Approximate values from a learned model for real and hypothetical materials (not calculations):

With ML-DFT-r2SCAN, we obtain for amorphous Zr52La48 oxynitride with 50% N (remark: a learned potential made the glass) a static dielectric constant ε0 of 28.1.